ML estimates for materials that may not exist

aluminium arsenide (F-43m), Mg_Al defect; ML-DD-RSH-CAM (remark: further charges may be stable); transition level above valence band (0/-1) 0.17 eV
Ga2Mg5Sn3Zr5 (Imm2); ML-r²SCAN; plasma frequency 2.31 eV